# A fitted model's guesses for real and hypothetical materials

formula & space group & method & remark & estimated bandgap [eV] \\
\hline
calcium holmium iron arsenide (Ca5HoFeAs4) & I41md, #109 & ML-r2SCAN & 4f levels left out & 0.08 \\